Estimates for ideal, clean interfaces

P4/nmm PrOCl(001) on P-4m2 HgCdTe2(001) [zincblende (100)] was studied in ML-estimated r2SCAN+rVV10, where its separation work equals 0.2 J/m2.

a V2GaC(0001)/ZrTe(10-10) stack was studied in ML-estimated r2SCAN+rVV10, where its separation work equals 2.3 J/m2.

Within ML-estimated r2SCAN+rVV10, In(101) on Li2CO3(001) (zabuyelite structure) (remark: this method failed a lab check: a work of adhesion's change between two substrates) is found to have an ideal work of separation (W_sep) of 0.35 J/m2.

Within ML-estimated r2SCAN+rVV10, P63/mmc Sr(10-10) on P63/mmc Dy(0001) is found to have a separation work of 1.26 J/m2.

a Ca(100)/HfW2(100) stack was studied in ML-estimated r2SCAN+rVV10, where its separation work equals 2.55 J/m2.

a PtO2(010)/GeF2(011) stack was studied in ML-estimated r2SCAN+rVV10, where its separation work equals 1.49 J/m2.

a Li(110)/MoB2(10−14) (rhombohedral MoB2 type) stack was studied in ML-estimated r2SCAN+rVV10 (remark: this method has passed no lab check, and failed one on pairs that react), where its ideal work of separation (W_sep) equals 2.47 J/m2.

a Ti6Ge5(110)/Fe(110) stack was studied in ML-estimated r2SCAN+rVV10, where its separation work equals 4.31 J/m2.

a TaSb2(20-1)/NiAl(111) stack was studied in ML-estimated r2SCAN+rVV10, where its separation work equals 2.07 J/m2.

an IrGe4(10-11)/Zr(10-10) stack was studied in ML-estimated r2SCAN+rVV10, where its separation work equals 3.51 J/m2.

a hexagonal CdS(0001)B/BaSe3(100) stack was studied in ML-estimated r2SCAN+rVV10, where its separation work equals 0.75 J/m2.

a HfB2(10-11)/K2Pt(111) stack was studied in ML-estimated r2SCAN+rVV10 (remark: this method failed a lab check: work of separation), where its separation work equals 1.63 J/m2.